1. NdTlP2S7 (P2_1/c, #14): ML-r2SCAN and r2SCAN+rVV10 optical dielectric constant 5.5
2. Sr2(SeO3)F2 (Pnma): ML-DFT (r2SCAN) optical dielectric constant 2.7
3. Ta4Ti2Cu7O21 (P2_1, #4): ML-hybrid DFT (HSE06) optical dielectric constant 5.0
4. Co3Cu2O5 (P3m1, #156): ML-hybrid DFT (HSE06) optical dielectric constant 5.5
5. Rb3GaS3 (C2/m): ML-r2SCAN and r2SCAN+rVV10 optical dielectric constant 3.4
6. Fr2NaPd3RuF12 (Fm-3m): ML-hybrid DFT (HSE06) optical dielectric constant 2.7
7. ZnAgBSe3 (Cc, #9): ML-DFT (r2SCAN) optical dielectric constant 7.2
8. W2FeCsO8 (P2_1, #4): ML-hybrid DFT (HSE06) optical dielectric constant 3.5